Compound & Theory & Remark & Electron Schottky barrier [eV] \\
\hline
monolayer phosphorene on RuO2(110) & ML-r2SCAN+rVV10 with HSE06 band edges & this method failed a lab check & 0.35 \\
IrTe2/single-layer PtSe2 & ML-r2SCAN+rVV10 with HSE06 band edges & this method failed a lab check & 0.81 \\
Ag (110)/single-layer MoSe2 & ML-r2SCAN+rVV10 with HSE06 band edges & this method failed a lab check & 0.44 \\
Ir (110)/single-layer phosphorene & ML-r2SCAN+rVV10 with HSE06 band edges & this method failed a lab check & 0.52 \\
monolayer MoTe2 on Pb(110) & ML-r2SCAN+rVV10 with HSE06 band edges & this method failed a lab check & 0.42 \\
Cr (110)/single-layer HfS2 & ML-r2SCAN+rVV10 with HSE06 band edges & this method failed a lab check & 0.49 \\
MoSi2 (110)/single-layer SnO & ML-r2SCAN+rVV10 with HSE06 band edges & this method failed a lab check & 1.62 \\
Au (111)/single-layer antimonene & ML-r2SCAN+rVV10 with HSE06 band edges & this method failed a lab check & 0.76 \\
Ag (111)/single-layer PdSe2 & ML-r2SCAN+rVV10 with HSE06 band edges & this method failed a lab check & 0.72 \\
monolayer BiOBr on AuIn2(111) & ML-r2SCAN+rVV10 with HSE06 band edges & this method failed a lab check & -0.41 \\
Pb (100)/single-layer ZrSe3 & ML-r2SCAN+rVV10 with HSE06 band edges & this method failed a lab check & 0.41 \\
TaS2/single-layer MoSi2N4 & ML-r2SCAN+rVV10 with HSE06 band edges & this method failed a lab check & 1.99 \\
TiS2/single-layer GaTe & ML-r2SCAN+rVV10 with HSE06 band edges & this method failed a lab check & 1.81 \\
Pt3Sn (111)/single-layer MoSi2N4 & ML-r2SCAN+rVV10 with HSE06 band edges & this method failed a lab check & 0.95 \\
Sb (0001)/single-layer SnO & ML-r2SCAN+rVV10 with HSE06 band edges & this method failed a lab check & 1.86 \\
monolayer WSe2 on TiS2 & ML-r2SCAN+rVV10 with HSE06 band edges & this method failed a lab check & 1.91 \\